Rough figures, taken from calculations and perturbed at random.

We consider As in place of N at the interface of In0.25Ga0.75N on GaN(0001) (0.71×10¹⁴ per cm²), for which the approximate r2SCAN meta-GGA dopant energy at the interface relative to that in bulk GaN is about -0.57 eV.
The approximate HSE06 hybrid DFT functional places the metastable (0/-1) thermodynamic transition level below the conduction band edge for a titanium–oxygen divacancy in antiferrodistortive strontium titanate (remark: sensitive to the host's soft mode; the perfect host can distort, which the reference lacks; the host may rearrange around v_O–v_Ti(0)) at about 0.93 eV.
Approximate HSE06 hybrid DFT | Mg on Sc's site next to a vacancy of O in cubic Sc2O3 (Ia-3) | E_bind (Mg_Sc[-1] + V_O[+2] -> (Mg_Sc-V_O)[+1], positive = bound) | about 1.10 eV
If approximate r²SCAN+rVV10 with HSE06 band edges is used for P63/mmc WSe2(0001) on R-3m CdCN2(01-12), the resulting band offset CBM(WSe2) − CBM(CdCN2) is -2.02 eV.
Modelling germanium hopping between interstitial positions in bixbyite yttrium oxide (net charge 0) with approximate HSE06 hybrid DFT, one finds that the energy barrier for three-dimensional migration is about 1.28 eV.
The band offset CBM(MoTe2) − CBM(La2O3) for hexagonal MoTe2(0001) on a trigonal La2O3(0001) substrate, according to approximate r²SCAN+rVV10 with HSE06 band edges, is -2.81 eV.
Evaluating the E_bind (neutral pair from neutral constituents, positive = bound) for a nitrogen self-interstitial adjacent to manganese incorporated on the gallium sublattice in wurtzite gallium nitride (P6_3mc, No. 186) with approximate HSE06 hybrid DFT gives 2.11 eV.
Note that the approximate r2SCAN meta-GGA E_seg (from bulk Si) for Cu as an interstitial at the interface of GaP on Si(001) (0.84×10¹⁴ per cm²) is 0.0 eV.
For the Pt(111)/monolayer arsenene contact (remark: this method failed a lab check: a barrier's change between two contacts, against spectra), we find the approximate r²SCAN+rVV10 with HSE06 band edges Schottky barrier to the valence band to be 1.31 eV.
In approximate r2SCAN meta-GGA, the grain boundary segregation free energy associated with chromium in gold at 800 K is about -0.3 eV.
Approximate HSE06+SOC | the Si0.46875Ge0.53125/Si0.15625Ge0.84375 heterojunction grown on Si0.25Ge0.75(001) | band offset CBM(Si0.15625Ge0.84375) − CBM(Si0.46875Ge0.53125) | about 0.3 eV
The approximate PBE0 result for the (+1/0) thermodynamic transition level above the valence band edge of Sr on Hf's site next to Ti on Hf's site in HfO2 (Pca21) (remark: the host may rearrange around Sr_Hf–Ti_Hf(+1); the host may rearrange around Sr_Hf–Ti_Hf(0)) is about 0.70 eV.
What does approximate r²SCAN+rVV10 give for the work of separation of a cubic ZnS(110)/TbNiSb(110) stack? about 1.1 J m⁻².
Method: approximate r2SCAN meta-GGA; property: dopant energy at the interface relative to that in bulk Si0.75Ge0.25; structure: the Si0.75Ge0.25/Si(001) interface containing Cl interstitials (2D concentration of 1.69×10¹⁴ atoms per cm²) (remark: the alloy is an ordered stand-in); value: 0.04 eV.
